Task: estimate the ML-r2SCAN+rVV10 and r2SCAN result for SrGa2GeS4 (space group Pma2).
Answer: maximum harvesting FOM (e_31,f)²/(ε_0ε_r) 0.5 GPa

Q: What does ML-r2SCAN with HSE06 band edges give for a germanium dopant on a boron site in CaGaO(BO3) (space group Ccc2) (remark: further charges may be stable)?
A: The (0/-1) defect level below the bottom of the conduction band is 1.7 eV.

Q: What does ML-r2SCAN+rVV10 give for the yttrium magnesium selenide Y5MgSe5 (space group C2/m)?
A: The rms electron group velocity at E_F is 4.5 ×10⁵ m/s.

Q: What does ML-r2SCAN+U give for Ba2TiMoO6 (space group Fm-3m)?
A: The refractive index at a wavelength of 589 nm is 2.4.

Q: What does ML-r2SCAN+rVV10 give for a Pt(110)/MoSi2(001) junction?
A: The Φ(film) − Φ(substrate) is 0.9 eV.

Q: What does ML-r2SCAN with HSE06's shift give for amorphous Zr54Cu32La14 oxide (remark: a learned potential made the glass; this method failed a lab check)?
A: The refractive index (633 nm) is 2.16.

Task: estimate the ML-r2SCAN + spin-orbit coupling result for LiGaSiGeP4 (space group P-1).
Answer: r2SCAN gap with SOC 1.3 eV

Q: What does ML-r2SCAN give for Ni8RhPt2 (space group C2/m)?
A: The hyperbolic spectral bandwidth Δ(ħω) is 0.00 eV.

Task: estimate the ML-r2SCAN+U result for the sodium chromium fluoride Na4CrF6 (space group P4/mmm).
Answer: energy of the next same-spin conduction band above the lowest conduction band 0.8 eV

Task: estimate the ML-r2SCAN result for Ti2Fe2CoRhSi2 (space group P-4m2).
Answer: Debye velocity 4.5 km/s

Task: estimate the ML-r2SCAN+U result for CoCu2Sn2O8 (space group P21).
Answer: logarithmic derivative of the magnetic moment with respect to volume 0.4

Q: What does ML-r2SCAN shifted to the HSE06 gap give for Sr3Sc2O5Se (space group P4/mmm)?
A: The refractive index at a wavelength of 589 nm is 2.1.